Estimates for ideal, clean interfaces

[surrogate r²SCAN+rVV10] K2Te(110)/NaLuS2(10-14): work of separation = 0.5 J/m²
[surrogate r²SCAN+rVV10] ZrSi2(010)/V3Sn(100): work of separation = 4 J/m²
[surrogate r²SCAN+rVV10] Ti5Si4(001)/AgInTe2(001) (remark: this method failed a lab check: work of separation): work of separation = 2.4 J/m²
[surrogate r²SCAN+rVV10] I4/mmm Pt2Si(100) on P63/mmc PdTe(10-11): work of separation = 2.1 J/m²